Estimates, from a fitted model

Columns: ML-estimated room-temperature thermal conductivity [W/mK]; ML-estimated bulk modulus B [gigapascals]
MnGeS3 = 2.75 36.1
sodium hexafluorocobaltate = 2.30 46.9
Sn2Sm2S7 = 1.01 73
RhBi3 = 6.2 68
O5Sc2Sn = 7.9 170
CrSiBi3 = 4.48 43.3
AgCr1.75Sn0.25S4 = 1.48 83
FeTm3O6 = 4.40 160
PrMn2As2 = 3.13 63
Sm0.6Y0.4S = 23.0 79
Fe1.9Zn0.1SiO4 = 2.84 143
NiPdMn2 = 64 131
AuBiS2 = 0.75 57
As2PdS6 = 7.5 22.9
Tb2LaAs3O12 = 4.48 132